Compound & Space group & Functional & Estimated band gap [eV] \\
\hline
In7 Ir1 Mo1 O8 & No. 12 & ML-DFT-HSE06 & 0.70 \\
Am6WO12 & R-3 & ML-DFT-HSE06 & 1.70 \\
Mg2 Se3 Sr2 Te1 & No. 4 & ML-DFT-HSE06 & 3.13 \\
Al2 Mo1 O6 & No. 2 & ML-DFT-HSE06 & 3.63 \\